Formula; Symmetry; System; Functional; Remark; (+/0) charge transition level above the VBM [eV]
In7GeIrO8; F-43m, #216; O-site Cl (ClO); ML-HSE06 hybrid DFT; further charges may be stable; 1.39
Zn2GaO2N; Cmc21; Se on N's site; ML-r²SCAN with HSE06 band edges; further charges may be stable; 2.66
K2ZrF6; Cmcm; N on F's site; ML-r²SCAN with HSE06 band edges; further charges may be stable; 2.83
Zn3Mo2O9; P21/m, #11; H interstitial defect (H_i); ML-r²SCAN with HSE06 band edges; further charges may be stable; 3.33
InGa26N27; Fm-3m, #225; Ga-on-In antisite (GaIn); ML-DD-RSH-CAM; further charges may be stable; 0.14
IGZO (ZnInGaO4); R3m, #160; In-site Fe (FeIn); ML-r²SCAN with HSE06 band edges; further charges may be stable; 0.92
magnesium difluoride (MgF2); Pbcn, #60; Cu interstitial defect (Cu_i); ML-r²SCAN with HSE06 band edges; further charges may be stable; 7.53
Cu2CdSnSeS3; Cm, #8; Cd-site Ca (CaCd); ML-HSE06 hybrid DFT; further charges may be stable; 0.01